Q: What does ML-r2SCAN+rVV10 give for amorphous 57.7SiO2-28.2Y2O3-6Al2O3-8.1TiO2 (mol%) (remark: a learned potential made the glass)?
A: The Young's modulus is 95 GPa.